| crystal | functional | remark | result |
|---|---|---|---|
| a-GeO2 gate dielectric on 1L MoTe2 | ML-r2SCAN with hybrid band edges | a learned potential made the glass; this method failed a lab check | conduction-edge offset (GeO2 relative to MoTe2) 0.13 eV |
| a-Hf0.7In0.3O1.85 gate dielectric on 4H-SiC | ML-r2SCAN with hybrid band edges | a learned potential made the glass; this method failed a lab check | conduction-edge offset (Hf0.7In0.3O1.85 relative to 4H-SiC) -0.38 eV |